film of B(101̄1) [R3̄m] on Sr₂NI(0001) [R3̄m] / ML-r2SCAN+rVV10 with HSE06 band edges / valence-band offset (B minus Sr₂NI): 1.3 eV
Im-3m Na(110) on P-3m1 Hf2N2S(01-11) / ML-r2SCAN+rVV10 (remark: this method failed a lab check) / work per unit area to separate the interface into two free surfaces: 0.7 J m⁻²
a-SiO₂/(Ca,In)Ox/a-HfO₂ (Ca:In = 75:25 in the interlayer) / ML-DFT-r2SCAN (remark: a learned potential made the glass; this method failed a lab check; the HfO2 is largely crystalline) / Vt shift: -0.73 V
calcium bismuth aluminum oxide (CaBiAlO₄) (Cmcm, orthorhombic) / ML-r2SCAN, quasi-harmonic to first order / average linear CTE at 300 K (r2SCAN): 8 ppm/°C
radium tin oxide (RaSn₃O₄) (P6̄2c, hexagonal) / ML-DFT-r2SCAN / high-frequency dielectric constant ε∞ (r2SCAN): 5.4
La₄As₃S (I4/mmm, tetragonal) / ML-r2SCAN+rVV10 / bulk modulus B0: 76 GPa
amorphous Se-O-Nb (21 at.% O and 14 at.% Nb, balance Se) / ML-r2SCAN+rVV10 (remark: a learned potential made the glass) / gravimetric density: 4.3 g/cc
intermetallic Sc₂Mn₃Ni (C2/m, monoclinic) / ML-DFT-r2SCAN / rigidity modulus: 57 GPa
Os(0001) on NaF(110) (rock salt structure) / ML-r2SCAN+rVV10 (remark: this method failed a lab check) / reversible work per unit area to separate the interface into two free surfaces: 0.6 J m⁻²
Ca₂ZnSi₂O₇ (C2/c, monoclinic) / ML-DFT-r2SCAN / bulk modulus B0: 92 GPa
pentafluorophenylsilver (Cmcm, orthorhombic), substitutional sulfur on the fluorine site (SF) / ML-DFT-HSE06 (remark: further charges may be stable) / E(0/−1) - E_VBM: 1.9 eV
ordered Rb₀.₅Na₀.₅Te (001) surface (C2/m, monoclinic) / ML-r2SCAN+rVV10 / surface energy γ: 0.3 J m⁻²